Surrogate-model predictions

1. La2Pd2O5(110)/GaPO4(10-10) stack: surrogate r2SCAN+rVV10 work of separation 1.06 J/m²
2. BaSrTi2O6(110) [perovskite (100)]/CsPbCl3(100) stack: surrogate r2SCAN+rVV10 work of separation 1.17 J/m²